formula; space group; theory; highest plasma frequency ω_p in any direction [eV]
rhombohedral Pt7O12; R-3; ML-r²SCAN+U; 1.29
orthorhombic La2SiSb; Cmcm; ML-r²SCAN+rVV10; 2.74
tetragonal Fe13Rh3; P-4m2; ML-r2SCAN; 4.90
orthorhombic Sr2In; Cmcm; ML-r2SCAN; 3.65
Er2AgZn4Al3; P-4m2; ML-r2SCAN; 5.45
Th5Mg6Ta15Bi2; P-31m; ML-r2SCAN; 2.75
monoclinic Ba2PtAu6Zn; C2/m; ML-r2SCAN; 3.95
tetragonal Fe3NiSn4; P4/mmm; ML-r2SCAN; 4.44
rhombohedral Ni3In2Sn2; R3m; ML-r2SCAN; 5.93
tetragonal Mg3Ga2; P4/mbm; ML-r2SCAN; 7.54
orthorhombic Sr8Ga2InN; Cmmm; ML-r2SCAN; 2.02
Y3HfBi2Rh4; P-3m1; ML-r2SCAN; 3.00
monoclinic La8Zn2B; C2/m; ML-r2SCAN; 2.49
tetragonal Sr2Ag; I4/mmm; ML-r2SCAN; 4.18
Pr2InN; P4/nmm; ML-r²SCAN+rVV10; 3.69
hexagonal V4AuMgC2; P-6m2; ML-r2SCAN; 3.28